Surrogate-model predictions

formula; method; work per unit area to separate the interface into two free surfaces [J/m²]
trigonal Ta2C(0001) with a trigonal Ti3O(0001) overlayer; ML-predicted r²SCAN+rVV10; 5.22
Cmcm NiB(111) on Im-3m Fe(100); ML-predicted r²SCAN+rVV10; 4.78